According to ML-r2SCAN meta-GGA, the interface between crystalline WZr and HfSiO₄ (remark: a learned potential made the glass) has an unrelaxed work of separation of 2.81 J m⁻².
According to ML-r2SCAN meta-GGA, the interface between crystalline IrTiC₂ and Al₂O₃ (remark: a learned potential made the glass) has an unrelaxed work of separation of 1.35 J m⁻².
At the ML-r2SCAN meta-GGA level, the interface between crystalline NbFeC₂ and HfO₂, with 2 O/nm² at the interface (remark: a learned potential made the glass) shows an unrelaxed work of separation of 2.95 J m⁻².
According to ML-r2SCAN meta-GGA, the interface between crystalline AuMo and HfSiO₄ (remark: a learned potential made the glass) has an unrelaxed work of separation of 1.11 J m⁻².